Every entry in this file is a machine-learned estimate of what the listed functional would return, not a calculated or measured result. Some random noise has been added.

Note on C on Cd's site next to Cl on Te's site in zinc-blende CdTe (F-43m): pair binding energy for neutral defects (positive if bound) with estimated DFT-HSE06 is 0.8 eV.
With estimated DFT-r2SCAN, the best-site segregation energy (interface minus semiconductor interior) for one chlorine atom in an interstitial position sitting between the amorphous Nb2O5 film and the Si(001) surface (remark: an idealized interface; a learned potential made the glass) is -5.09 eV.
In the case of silicon containing the Pd_i defect attached to the vacancy-centred P3V cluster (remark: all defects neutral), the incremental interstitial binding energy from estimated DFT-HSE06 is about 3.6 eV.
Density functional theory with estimated r2SCAN+rVV10 puts the film-substrate work of separation (including relaxation, with the impurity remaining on the surface where it is more stable) for an interface holding phosphorus impurities at 4.6e14 cm⁻² between Mo(110) and KCl(001) (remark: this method failed a lab check: a work of adhesion's change between two substrates) at about 0.6 J m⁻².
Question: For the Mo(110)/polar orthorhombic hafnia-type ZrO2(210) interface with an amount of chlorine equivalent to 1/4 ML (remark: this method failed a lab check: a work of adhesion's change between two substrates), what is the impurity-modified work of separation in estimated r2SCAN+rVV10? Answer: about 0.4 J m⁻².
For a Cl–Br defect pair (Cl(Ge)–Br(Ge)) in diamond-cubic Ge, the Eb for neutral pair from neutral constituents (energy cost of separating the pair) expected from estimated DFT-HSE06 is about 2.20 eV.
The entry for the arsenic-germanium pair (AsC–GeSi) in 4H-SiC (P6_3mc, #186) records the estimated DFT-HSE06 binding energy (positive if they attract) (between neutral defects) as about 0.7 eV.
Next is the interface between Ni(001) and rutile-type TiO2(110) containing 6.5 atoms/nm² of chlorine (remark: this method failed a lab check: a work of adhesion's change between two substrates), where estimated r2SCAN+rVV10 puts the work of separation (relaxed, with the impurity staying on whichever surface gives the lower energy) at 0.35 J m⁻².
Within estimated DFT-HSE06, the binding energy of the complex (> 0 is attractive) for neutral defects for a complex of silicon incorporated on the hafnium sublattice and interstitial nickel in o-HfO2 (Pca2_1, #29) comes to 2.3 eV.
For a system consisting of the ZrGe2 (C49)/SiGe(110) interface with a single tellurium atom replacing Si (remark: an idealized interface), the estimated DFT-r2SCAN bulk-to-interface segregation energy is -2.1 eV.
For the attachment energy (one extra neutral interstitial joining a neutral cluster, positive if bound) of Si (silicon) containing the silver interstitial attached to the Al2V cluster, estimated DFT-HSE06 yields 3.3 eV.
Estimated DFT-r2SCAN puts the energy of segregation (dopant at the optimal interface site minus dopant in the semiconductor) for a single nitrogen interstitial sitting between the HfGe film and the Si(110) surface (remark: an idealized interface) at about -2.3 eV.
With the estimated DFT-HSE06 functional, the binding energy (positive if they attract) (between neutral defects) for a S atom occupying an O lattice site next to a N atom occupying an O lattice site in bixbyite In2O3 works out to 0.13 eV.
In this work, the complex binding energy (neutral defects, positive if bound) for Li on Y's site next to interstitial Sc in cubic Y2O3 (Ia-3) at the estimated DFT-HSE06 level is about 8.7 eV.
Estimated DFT-HSE06 | nickel at the aluminum position complexed with silver at an interstitial site in alpha-aluminum(III) oxide | E_bind (energy released on pairing) for neutral defects | 1.9 eV
